Machine-learning estimates, not calculations

With ML-HSE06, we obtain for a single Si vacancy directly beside substitutional Re on the C site in 4H-SiC (remark: shallow levels aren't counted) a transition level above valence band (0/-1) of 2.07 eV.